Compound, Theory, Remark, Ec − EF at the interface [eV]
hexagonal Ti2AlC (0001) on a tetragonal AgYTe2 (001) substrate, ML-r2SCAN+rVV10 with HSE06 band edges, this method failed a lab check, 0.2